Estimates, from a fitted model

At room temperature, B10Co29Ho3Si4 has an ML-estimated volume per atom of 10.5 Å³.
At room temperature, LaMn2 has an ML-estimated hardness of 6.8 gigapascals.
At room temperature, NaZn2InSe4 has an ML-estimated band gap of 2.79 eV.
At room temperature, Fe2.925Ca0.081Mg0.069Al1.786Pr0.114Si3O12 has an ML-estimated modulus of rigidity of 96 GPa.
At room temperature, Ti3Ge0.67Si0.33C2 has an ML-estimated Young's modulus E of 350 GPa.
At room temperature, Pr1.85Nd0.15Te4O11 has an ML-estimated band gap of 3.59 eV.